Surrogate-model predictions

compound; theory; remark; work of separation [J/m²]
orthorhombic perovskite BaTiO3 (010) on RbMnF3 (100); ML-predicted r2SCAN+rVV10; -; 1.17
TaN (10-10) (P-6m2) on RbN3 (001); ML-predicted r2SCAN+rVV10; this method failed a lab check: work of separation; 0.34
Pbcn W2C(010) on P6/mmm LaZn5(0001); ML-predicted r2SCAN+rVV10; -; 3.37
WB2 (10-12) on AlGaN2 (010) [wurtzite (10-10)]; ML-predicted r2SCAN+rVV10; this method failed a lab check: work of separation; 2.41
Fm-3m ScSb(100) on Pmmm KAuO2(010); ML-predicted r2SCAN+rVV10; this method failed a lab check: work of separation; 0.25
Re (0001) on PbSb2O6 (11-20); ML-predicted r2SCAN+rVV10; this method failed a lab check: work of separation; 2.83
MoB (001) on Mo2B (101); ML-predicted r2SCAN+rVV10; -; 5.16
VB (001) on Pd (110); ML-predicted r2SCAN+rVV10; -; 5.3
P4/mmm MnIr(110) on Pnma Ru2Si(001); ML-predicted r2SCAN+rVV10; -; 4.46
HgIn (10-14) on Si (100); ML-predicted r2SCAN+rVV10; this method failed a lab check: work of separation; 2.1
Cu (001) on Ta3N5 (011) (pseudobrookite type); ML-predicted r2SCAN+rVV10; this method failed its lab check; 1.52
AuSn4 (001) on Ni2B (101); ML-predicted r2SCAN+rVV10; -; 2.48
Fm-3m Co(100) on Im-3 CoSb3(110); ML-predicted r2SCAN+rVV10; this method failed a lab check: work of separation; 2.89
Pm-3m ScAl3(111) on Fm-3m Ca(111); ML-predicted r2SCAN+rVV10; -; 1.66
NdSe (100) on Rh2S3 (010); ML-predicted r2SCAN+rVV10; this method failed a lab check: work of separation; 1.9
Na (100) on Sr3As4 (110); ML-predicted r2SCAN+rVV10; this method failed a lab check: work of separation; 0.62
MnPd (110) on Pd (100); ML-predicted r2SCAN+rVV10; -; 3.87
Sm2O2S (0001) on RbLaSe2 (0001); ML-predicted r2SCAN+rVV10; -; 0.1
monoclinic Al2O3 (100) on SiSe2 (010); ML-predicted r2SCAN+rVV10; -; 0.28
WN (0001) on Ba3As2O8 (0001); ML-predicted r2SCAN+rVV10; this method failed a lab check: work of separation; 0.82
Cd (0001) on SrF2 (111); ML-predicted r2SCAN+rVV10; this method failed a lab check: work of separation; 0.29
P63/mmc Nb2AlC(0001) on P6/mmm LaCu2(10-11); ML-predicted r2SCAN+rVV10; -; 3.17
NaMgF3 (010) on BaMg2As2 (0001); ML-predicted r2SCAN+rVV10; -; 0.9
Ir2Si (001) on AlTi4N3 (0001); ML-predicted r2SCAN+rVV10; -; 5.55
ScGe2 (001) on PdGe (011); ML-predicted r2SCAN+rVV10; -; 1.82
LaZn (100) on CsCl (110); ML-predicted r2SCAN+rVV10; this method failed a lab check: work of separation; 0.37
Li3NbO4 (100) on cubic CdS (100); ML-predicted r2SCAN+rVV10; -; 0.57
Ti4O5 (101) on RuAl (110); ML-predicted r2SCAN+rVV10; -; 4.16
Pb(001) on PbF2(110) (fluorite structure); ML-predicted r2SCAN+rVV10; this method failed a lab check: a work of adhesion's change between two substrates; 0.33
Pnma SrRuO3(010) on P63/mmc CuScO2(11-20); ML-predicted r2SCAN+rVV10; this method failed a lab check: work of separation; 1.66
Pm-3m LaSn3(100) on Pnma Nb2C(100); ML-predicted r2SCAN+rVV10; -; 2.78
Pb(111) on TiSi-ended Ti5Si3(10−11) (Mn5Si3 structure); ML-predicted r2SCAN+rVV10; this method has passed no lab check, and failed one on pairs that react; 1.68